Learned estimates of DFT results for real and hypothetical materials:

ML-HSE06 + SOC run on GaN/CdₓHg₁₋ₓO (x = 0.125) (substrate: ZnO(101̄0)) (remark: this method failed a lab check) finished: hole barrier from the first layer into the second = -0.43 eV
ML-HSE06 + SOC run on In0.6875Al0.3125As0.75P0.25/Al0.625Ga0.375As0.5625Sb0.4375 on GaSb(001) (remark: this method failed a lab check) finished: hole barrier from the first layer into the second = -0.28 eV
ML-HSE06 + SOC run on In₀.₁₂₅Al₀.₆₈₇₅Ga₀.₁₈₇₅P/AlAs (substrate: In₀.₂₅Ga₀.₇₅P(110)) (remark: this method failed a lab check) finished: hole barrier from the first layer into the second = -0.45 eV
ML-HSE06 + SOC run on Si₁₋ₓGeₓ (x = 0.625)/Ge₁₋ₓSnₓ (x = 0.03125) (substrate: Si₀.₇₁₈₇₅Ge₀.₂₈₁₂₅(001)) (remark: this method failed a lab check) finished: hole barrier from the first layer into the second = -0.47 eV
ML-HSE06 + SOC run on In0.875Ga0.125As/In0.375Al0.125Ga0.5As on InP(001) (remark: this method failed a lab check) finished: hole barrier from the first layer into the second = 0.13 eV
ML-HSE06 + SOC run on AlₓGa₁₋ₓAs (x = 0.4375)/InₓAl₁₋ₓAs (x = 0.0625) (substrate: GaAs(001)) (remark: this method failed a lab check) finished: hole barrier from the first layer into the second = 0.26 eV
ML-HSE06 + SOC run on Al0.125Ga0.875Sb/Al0.625Ga0.375Sb on GaSb(110) (remark: this method failed a lab check) finished: hole barrier from the first layer into the second = 0.21 eV
ML-HSE06 + SOC run on MgSe0.25Te0.75/Cd0.875Mg0.125S on CdS(001) (remark: this method failed a lab check) finished: hole barrier from the first layer into the second = 1.06 eV
ML-HSE06 + SOC run on Si0.0625Ge0.90625Sn0.03125/Si on Si0.75Ge0.25(001) (remark: this method failed a lab check) finished: hole barrier from the first layer into the second = 0.93 eV
ML-HSE06 + SOC run on GaAs/In0.125Al0.875As0.4375P0.5625 on GaAs(110) (remark: this method failed a lab check) finished: hole barrier from the first layer into the second = 0.71 eV
ML-HSE06 + SOC run on MgS₁₋ₓSeₓ (x = 0.625)/CdSe (substrate: GaSb(001)) (remark: this method failed a lab check) finished: hole barrier from the first layer into the second = -0.76 eV
ML-HSE06 + SOC run on AlP₁₋ₓSbₓ (x = 0.75)/AlₓGa₁₋ₓAs (x = 0.625) (substrate: InAs₀.₄₃₇₅P₀.₅₆₂₅(001)) (remark: this method failed a lab check) finished: hole barrier from the first layer into the second = 0.20 eV
ML-HSE06 + SOC run on GaAs0.875Sb0.125/Al0.375Ga0.625As0.125P0.875 on GaAs(001) (remark: this method failed a lab check) finished: hole barrier from the first layer into the second = 0.69 eV
ML-HSE06 + SOC run on ZnS₁₋ₓTeₓ (x = 0.0625)/AlP (substrate: AlP(001)) (remark: this method failed a lab check) finished: hole barrier from the first layer into the second = -0.17 eV
ML-HSE06 + SOC run on Si₁₋ₓGeₓ (x = 0.90625)/Si₁₋ₓGeₓ (x = 0.59375) (substrate: Ge₀.₉Sn₀.₁(001)) (remark: this method failed a lab check) finished: hole barrier from the first layer into the second = 0.16 eV
ML-HSE06 + SOC run on In₀.₆₂₅Ga₀.₃₇₅As₀.₅₆₂₅Sb₀.₄₃₇₅/AlAs₁₋ₓSbₓ (x = 0.5) (substrate: InAs(001)) (remark: this method failed a lab check) finished: hole barrier from the first layer into the second = 0.36 eV